Surrogate-model predictions

monoclinic HfO2 [P21/c], Ta on Hf's site next to interstitial Cu
functional: estimated HSE06 hybrid DFT
association energy for E$_F$ at the CBM (positive if bound): 0.28 eV